# Learned estimates of DFT results for real and hypothetical materials

When the barium aluminum tantalum oxide BaAlTaO5 in #15 (at 300 K) is calculated with ML-DFT-r2SCAN, the phonon thermal conductivity κ_ph in grains of size 100 nm is 3.47 W/(m·K).

When ordered AgIn0.5Ga0.5S2 in #121 (at 300 K) is calculated with ML-r2SCAN+rVV10, the phonon thermal conductivity κ_ph in grains of size 100 nm is 0.86 W/(m·K).

We ran ML-r2SCAN+U on Bi2VGaO6 in R3 (at 300 K) and found that its phonon thermal conductivity κ_ph in grains of size 100 nm is 2.28 W/(m·K).

We ran ML-r2SCAN+rVV10 on the copper manganese telluride CuMn3Te4 in #115 (at 300 K) and found that its phonon thermal conductivity κ_ph in grains of size 100 nm is 2.46 W/(m·K).

When the cesium bismuth sulfide CsBi3S5 in #62 (at 300 K) is calculated with ML-r2SCAN+rVV10, the phonon thermal conductivity κ_ph in grains of size 100 nm is 0.65 W/(m·K).

When BaGe2As2 in P42mc (at 300 K) is calculated with ML-r2SCAN+rVV10, the phonon thermal conductivity κ_ph in grains of size 100 nm is 1.04 W/(m·K).

When the potassium lanthanum yttrium telluride K2LaYTe4 in #10 (at 300 K) is calculated with ML-r2SCAN+rVV10, the phonon thermal conductivity κ_ph in grains of size 100 nm is 1.79 W/(m·K).

When CdGa2O4 in R-3m (at 300 K) is calculated with ML-DFT-r2SCAN, the phonon thermal conductivity κ_ph in grains of size 100 nm is 8.0 W/(m·K).

We ran ML-DFT-r2SCAN on As9B3Ca2Mg9N3Nb in #1 (at 300 K) and found that its phonon thermal conductivity κ_ph in grains of size 100 nm is 2.10 W/(m·K).

We ran ML-DFT-r2SCAN on InO6TeY in #163 (at 300 K) and found that its phonon thermal conductivity κ_ph in grains of size 100 nm is 5.1 W/(m·K).

When Ca8PtO4 in F-43m (at 300 K) is calculated with ML-DFT-r2SCAN, the phonon thermal conductivity κ_ph in grains of size 100 nm is 1.61 W/(m·K).

We ran ML-r2SCAN+U on Sr4TiO6 in P212121 (at 300 K) and found that its phonon thermal conductivity κ_ph in grains of size 100 nm is 1.74 W/(m·K).

When Cu2GeO3 in #48 (at 300 K) is calculated with ML-r2SCAN+U, the phonon thermal conductivity κ_ph in grains of size 100 nm is 3.06 W/(m·K).

We ran ML-DFT-r2SCAN on Al8Gd4O24Sc3Y in #31 (at 300 K) and found that its phonon thermal conductivity κ_ph in grains of size 100 nm is 3.79 W/(m·K).

We ran ML-DFT-r2SCAN on Ca2InSbN4 in Pmn21 (at 300 K) and found that its phonon thermal conductivity κ_ph in grains of size 100 nm is 9.4 W/(m·K).

When the zinc beryllium sulfide Zn3BeS4 in #121 (at 300 K) is calculated with ML-r2SCAN+rVV10, the phonon thermal conductivity κ_ph in grains of size 100 nm is 6.9 W/(m·K).

We ran ML-DFT-r2SCAN on Ag8Cu2F24Mg4Si in #1 (at 300 K) and found that its phonon thermal conductivity κ_ph in grains of size 100 nm is 0.72 W/(m·K).

When HgMn3Te4 in P-4m2 (at 300 K) is calculated with ML-r2SCAN+rVV10, the phonon thermal conductivity κ_ph in grains of size 100 nm is 0.89 W/(m·K).

When AsBa3CuO8SrTe3 in #156 (at 300 K) is calculated with ML-DFT-r2SCAN, the phonon thermal conductivity κ_ph in grains of size 100 nm is 0.85 W/(m·K).

We ran ML-r2SCAN+U on PrCrSeO6 in P-31c (at 300 K) and found that its phonon thermal conductivity κ_ph in grains of size 100 nm is 5.7 W/(m·K).

We ran ML-r2SCAN+rVV10 on Ba3STe2 in #15 (at 300 K) and found that its phonon thermal conductivity κ_ph in grains of size 100 nm is 1.80 W/(m·K).

We ran ML-r2SCAN+rVV10 on GeS3Si2Te3 in #48 (at 300 K) and found that its phonon thermal conductivity κ_ph in grains of size 100 nm is 0.99 W/(m·K).

When Co3Dy2S3SnTe5 in #87 (at 300 K) is calculated with ML-DFT-r2SCAN, the phonon thermal conductivity κ_ph in grains of size 100 nm is 0.91 W/(m·K).

When the magnesium beryllium oxide MgBe3O4 in #121 (at 300 K) is calculated with ML-DFT-r2SCAN, the phonon thermal conductivity κ_ph in grains of size 100 nm is 27.5 W/(m·K).

When the tin aluminum sulfide SnAl2S4 in #66 (at 300 K) is calculated with ML-DFT-r2SCAN, the phonon thermal conductivity κ_ph in grains of size 100 nm is 1.41 W/(m·K).

When Ca3V3Zn5BiO18 in P-6m2 (at 300 K) is calculated with ML-DFT-r2SCAN, the phonon thermal conductivity κ_ph in grains of size 100 nm is 1.26 W/(m·K).

When As2Be2O7 in #65 (at 300 K) is calculated with ML-DFT-r2SCAN, the phonon thermal conductivity κ_ph in grains of size 100 nm is 14.2 W/(m·K).

We ran ML-r2SCAN+rVV10 on Li3AlS2 in P3m1 (at 300 K) and found that its phonon thermal conductivity κ_ph in grains of size 100 nm is 3.16 W/(m·K).

When sodium zirconate in #36 (at 300 K) is calculated with ML-DFT-r2SCAN, the phonon thermal conductivity κ_ph in grains of size 100 nm is 4.31 W/(m·K).

When the magnesium aluminum hydride MgAlH5 in #36 (at 300 K) is calculated with ML-DFT-r2SCAN, the phonon thermal conductivity κ_ph in grains of size 100 nm is 7.6 W/(m·K).

When ZnBi2Se3S in Pc (at 300 K) is calculated with ML-r2SCAN+rVV10, the phonon thermal conductivity κ_ph in grains of size 100 nm is 0.78 W/(m·K).

When U5P10Pt6Se4O50 in P2/c (at 300 K) is calculated with ML-DFT-r2SCAN, the phonon thermal conductivity κ_ph in grains of size 100 nm is 1.54 W/(m·K).